Properties predicted by machine learning for real and hypothetical materials (not calculations)

Al3Sc(111) on La2SiO5(100) (X1 oxyorthosilicate structure)
functional: ML-r2SCAN+rVV10
remark: this method failed a lab check
ideal work of separation (W_sep): 1.05 J m⁻²

V(110) on CoSi2(110) (fluorite structure)
functional: ML-r2SCAN+rVV10
remark: this method failed a lab check
ideal work of separation (W_sep): 4.91 J m⁻²

TiAl(101) on TiN(110) (rock salt structure)
functional: ML-r2SCAN+rVV10
remark: this method failed a lab check
ideal work of separation (W_sep): 3.46 J m⁻²

NiAl (110)/Mo₂C (111)
functional: ML-r2SCAN+rVV10
remark: this method failed a lab check
ideal work of separation (W_sep): 3.02 J m⁻²

Rh (001)/Li-terminated LiAlO₂ (101)
functional: ML-r2SCAN+rVV10
remark: this method failed a lab check
ideal work of separation (W_sep): 0.99 J m⁻²

Cu(001) on TiAl-ended Ti3AlN(111) (antiperovskite structure)
functional: ML-r2SCAN+rVV10
remark: this method failed a lab check
ideal work of separation (W_sep): 4.09 J m⁻²

TiAl (101)/Al-terminated Ti₂AlN (0001)
functional: ML-r2SCAN+rVV10
remark: this method failed a lab check
ideal work of separation (W_sep): 3.11 J m⁻²

Ru (0001)/CoSi (001)
functional: ML-r2SCAN+rVV10
remark: this method failed a lab check
ideal work of separation (W_sep): 4.39 J m⁻²